Values estimated by a neural network (not calculations).

We ran ML-DFT-r2SCAN on amorphous Si77In23 oxide (remark: a learned potential made the glass) and found that its static dielectric constant is 5.75.

We ran ML-r²SCAN+rVV10 with HSE06 band edges on MgF2(110) (P4_2/mnm) on a ZrO2(100) (P4_2/nmc) substrate, fit 2 and found that its valence band step from ZrO2 to MgF2 is -2.89 eV.

We ran ML-DFT-r2SCAN on tetragonal Mg4Bi2N (space group I4/mmm, #139) and found that its heat of formation is -0.45 eV/atom.

When monolayer SnS on a Zn(10-10) electrode is calculated with ML-r²SCAN+rVV10, the unrelaxed W_sep is 0.52 J m⁻².

When tetragonal Tc2Bi2P2O13 (space group P-42_1c, #114) is calculated with ML-DFT-r2SCAN, the high-frequency dielectric constant is 4.95.

We ran ML-DFT-r2SCAN on YFeAl4Ge2 (space group R-3m) and found that its bulk resistivity at room temperature is 32.8 micro-ohm cm.

When VRhTe4 (2L) is calculated with ML-r²SCAN+rVV10 (remark: this method failed a lab check), the interfacial work of separation is 0.417 J m⁻².

We ran ML-DFT-r2SCAN on the (011) surface plane of orthorhombic Rh3Sn4 (space group Pnma, #62) and found that its workfunction is 4.37 eV.